# Machine-learning estimates for possibly hypothetical materials

When Immm LiC(101) on P63mc ZnO(0001)A is calculated with ML-r²SCAN+rVV10 with HSE06 band edges, the conduction band offset E_c(LiC) − E_c(ZnO) is 1.60 eV. We ran ML-r²SCAN+rVV10 with HSE06 band edges on Fm-3m ThO2(111) on C2/m Al2O3(100) and found that its conduction band offset E_c(ThO2) − E_c(Al2O3) is -0.62 eV. When Pnma LaCrO3(100) on Cm YAl3N4(010) [wurtzite (11-20)] is calculated with ML-r²SCAN+rVV10 with HSE06 band edges, the conduction band offset E_c(LaCrO3) − E_c(YAl3N4) is -0.41 eV. We ran ML-r²SCAN+rVV10 with HSE06 band edges on I-4 InPS4 (100) on top of P4/nmm BiOCl (001) and found that its conduction band offset E_c(InPS4) − E_c(BiOCl) is 0.93 eV.